Machine-learning estimates, not calculations

Calculations on the (Sc<sub>Zr</sub> + Zn<sub>Zr</sub>) complex in monoclinic ZrO<sub>2</sub> [P2<sub>1</sub>/c] with ML-HSE06 yield a pair binding energy (positive if bound) for Fermi energy at mid-gap of -0.25 eV.
Calculations on substitutional manganese complexed with vanadium at an interstitial site in diamond cubic Si with estimated HSE06 yield a pair binding energy (positive if bound) for Mn<sub>Si</sub><sup>1+</sup> + vanadium<sub>i</sub><sup>1+</sup> → (Mn<sub>Si</sub>-vanadium<sub>i</sub>)<sup>2+</sup> of 0.69 eV.
With surrogate HSE06, we obtain for the (Ag<sub>Zr</sub> + V<sub>Zr</sub>) complex in HfZrO<sub>4</sub> [Pc] (ordered mixed crystal) a pair binding energy (positive if bound) for Ag<sub>Zr</sub><sup>3-</sup> + V<sub>Zr</sub><sup>4-</sup> → (Ag<sub>Zr</sub>-V<sub>Zr</sub>)<sup>7-</sup> of -1.18 eV.
Calculations on the (Nb<sub>Si</sub> + V<sub>Si</sub>) complex in beta-Si<sub>3</sub>N<sub>4</sub> with ML-predicted HSE06 yield a pair binding energy (positive if bound) for Nb<sub>Si</sub><sup>1+</sup> + V<sub>Si</sub><sup>0</sup> → (Nb<sub>Si</sub>-V<sub>Si</sub>)<sup>1+</sup> of 1.03 eV.
With ML-estimated HSE06, we obtain for the (Ag<sub>In</sub> + Al<sub>In</sub>) complex in bixbyite In<sub>2</sub>O<sub>3</sub> a pair binding energy (positive if bound) for Ag<sub>In</sub><sup>1+</sup> + Al<sub>In</sub><sup>0</sup> → (Ag<sub>In</sub>-Al<sub>In</sub>)<sup>1+</sup> of 0.38 eV.
With estimated HSE06, we obtain for O on C's site next to Sb on Si's site in 3C-SiC [F-43m] a pair binding energy (positive if bound) for Fermi energy at the conduction band edge of 1.6 eV.
With estimated HSE06, we obtain for Na on Si's site next to S on O's site in α-quartz SiO2 [P3221] a pair binding energy (positive if bound) for Na<sub>Si</sub><sup>0</sup> + S<sub>O</sub><sup>1+</sup> → (Na<sub>Si</sub>-S<sub>O</sub>)<sup>1+</sup> of 6.14 eV.